Output of a DFT surrogate for materials that may not exist (not simulated directly).

[ML-PBEsol] cubic NbGe in P2_13, No. 198, (100) face: E_vac − E_F = 4.18 eV